Machine-learning estimates, not calculations

At the ML-r²SCAN+rVV10 level, Pm-3m TiRe(100) on I4/mcm Ta2Si(101) shows an ideal work of separation of 5.91 J m⁻². According to ML-r²SCAN+rVV10, Pnma Co2Si(001) on Fm-3m PbTe(100) (remark: this method failed a lab check: work of separation) has an ideal work of separation of 1.44 J m⁻². According to ML-r²SCAN+rVV10, Mn2Au(110) (I4/mmm) grown on TiO2(100) (P4_2/mnm) (remark: this method failed a lab check: work of separation) has an ideal work of separation of 1.39 J m⁻². At the ML-r²SCAN+rVV10 level, Cu3Al(001) (Pmmn) grown on Ca2Ge(100) (Pnma) (remark: this method failed a lab check: work of separation) shows an ideal work of separation of 1.5 J m⁻².